YGa/InAlAs2(001) Schottky junction
functional: ML-r²SCAN
γ_int: -0.85 J m⁻²

YIr2 on CdTe(110)
functional: ML-r²SCAN
γ_int: 0.46 J m⁻²

LuSi/InGaP2(001) Schottky junction
functional: ML-r²SCAN
γ_int: -0.44 J m⁻²

Ta2Ni/ZnO(10-10) Schottky junction
functional: ML-r²SCAN
γ_int: -0.26 J m⁻²

TaPd2 on 4H-SiC(000-1)
functional: ML-r²SCAN
γ_int: 1.53 J m⁻²

NiB/CdSe(0001) Schottky junction
functional: ML-r²SCAN
γ_int: 1.07 J m⁻²

YAg/Si(111) Schottky junction, with interfacial Hf
functional: ML-r²SCAN
γ_int: -0.34 J m⁻²

Ti5Si3/AlSb(110) Schottky junction
functional: ML-r²SCAN
γ_int: 1.15 J m⁻²

YSb/F-terminated diamond(110) Schottky junction
functional: ML-r²SCAN
γ_int: -4.57 J m⁻²

VP/Si(001) Schottky junction, with interfacial Ba
functional: ML-r²SCAN
γ_int: 1.39 J m⁻²

ErS/Si(001) Schottky junction
functional: ML-r²SCAN
γ_int: 0.74 J m⁻²

ErPt3 on 6H-SiC(0001)
functional: ML-r²SCAN
γ_int: 1.13 J m⁻²

Mo8P5/AlP(001) Schottky junction
functional: ML-r²SCAN
γ_int: 1.35 J m⁻²

ErBi on Ga2AsP(001)
functional: ML-r²SCAN
γ_int: 0.15 J m⁻²

Cu2Sb/ZnTe(001) Schottky junction
functional: ML-r²SCAN
γ_int: 0.61 J m⁻²

WNi4/AlAs(110) Schottky junction
functional: ML-r²SCAN
γ_int: 0.96 J m⁻²